Surrogate-model predictions

1. monoclinic hafnium oxide [P2_1/c], complex formed by Li incorporated on the Hf sublattice and a Cu interstitial defect: surrogate HSE06 hybrid DFT binding energy (positive if they attract) (between neutral defects) 7.24 eV
2. 3C-silicon carbide [F-43m], complex formed by O incorporated on the C sublattice and a Na interstitial defect: ML-predicted HSE06 hybrid DFT binding energy (positive if they attract) (between neutral defects) 0.9 eV
3. beta-silicon nitride, complex formed by C incorporated on the Si sublattice and Ga incorporated on the N sublattice: ML-estimated HSE06 hybrid DFT binding energy (positive if they attract) (C_Si(0) + Ga_N(+2) → C_Si–Ga_N(+2)) 3.57 eV
4. α-gallium nitride, complex formed by Mg incorporated on the Ga sublattice and Sr incorporated on the Ga sublattice: ML-estimated HSE06 hybrid DFT binding energy (positive if they attract) (Fermi level at the conduction band's bottom) -0.45 eV
5. α-germanium, complex formed by a substitutional Al dopant and a substitutional Te dopant: surrogate HSE06 hybrid DFT binding energy (positive if they attract) (between neutral defects) 1.59 eV
6. hexagonal La2O3 [P-3m1], C on O's site next to Hf on La's site: surrogate HSE06 hybrid DFT binding energy (positive if they attract) (C_O(-2) + Hf_La(-1) → C_O–Hf_La(-3)) 0.38 eV
7. CaF2 [Fm-3m], N on F's site next to interstitial C: ML-predicted HSE06 hybrid DFT binding energy (positive if they attract) (N_F(-1) + C_i(+2) → N_F–C_i(+1)) 4.25 eV
8. hafnon (hafnium silicate), complex formed by Na incorporated on the Si sublattice and a F interstitial defect: ML-predicted HSE06 hybrid DFT binding energy (positive if they attract) (Na_Si(-1) + F_i(-1) → Na_Si–F_i(-2)) 1.34 eV
9. β-gallium oxide, complex formed by S incorporated on the O sublattice and a N interstitial defect: ML-estimated HSE06 hybrid DFT binding energy (positive if they attract) (Fermi level at the host's own trapped hole's level) -1.26 eV
10. 2H-tungsten diselenide [P6_3/mmc], complex formed by Be incorporated on the W sublattice and a Cu interstitial defect: ML-HSE06 hybrid DFT binding energy (positive if they attract) (between neutral defects) 1.9 eV
11. zinc-blende GaAs [F-43m], O on As's site next to P on As's site: surrogate HSE06 hybrid DFT binding energy (positive if they attract) (O_As(-1) + P_As(0) → O_As–P_As(-1)) 0.26 eV
12. diamond (carbon), complex formed by a substitutional Si dopant and a substitutional Te dopant: estimated HSE06 hybrid DFT binding energy (positive if they attract) (Si_C(0) + Te_C(+2) → Si_C–Te_C(+2)) -1.25 eV